Estimated by a model fitted to DFT

compound, theory, remark, work of separation W_sep [J/m^2]
hexagonal Zn(10-10)/cubic ScB12(111) stack, surrogate r²SCAN+rVV10, -, 2.44
P4/mmm NbIr(101) on Cmce Ga(111), surrogate r²SCAN+rVV10, -, 3.11
rhombohedral Pd20Te7(11-20)/rhombohedral RbHoSe2(10-14) stack, surrogate r²SCAN+rVV10, this method failed a lab check: work of separation, 0.91
hexagonal Nb4AlC3(0001)/TiAl3-type NbGa3(101) stack, surrogate r²SCAN+rVV10, -, 3.77
tetragonal TaAs(103)/orthorhombic RuB2(001) stack, surrogate r²SCAN+rVV10, -, 2.72
cubic Si(111)/trigonal ZrS2(0001) stack, surrogate r²SCAN+rVV10, -, 1.35
Pd(111)/NiSi(210) stack, surrogate r²SCAN+rVV10, "this method has passed no lab check, and failed one on pairs that react", 3.92
P4/mmm NbRu(101) on I41md NbP(001), surrogate r²SCAN+rVV10, -, 4.43
Pnma PtSi(011) on Pm-3m PrB6(111), surrogate r²SCAN+rVV10, -, 1.88
hexagonal Re(10-10)/orthorhombic MoGe2(001) stack, surrogate r²SCAN+rVV10, -, 4.23
NaCl-type LiI(111)/monoclinic In2Ge2O7(010) stack, surrogate r²SCAN+rVV10, -, 1.23
Cmcm TaB(001) on I4/m Zr5Te4(110), surrogate r²SCAN+rVV10, -, 2.09